Surrogate-model predictions

C2/m Ni3Sn4(100) on Fm-3m ZrC(100) / ML-r²SCAN+rVV10 / work of separation 2.59 J/m²
V2AlC(10-10) on a ZnWO4(110) substrate / ML-r²SCAN+rVV10 (remark: this method failed a lab check: work of separation) / work of separation 2.06 J/m²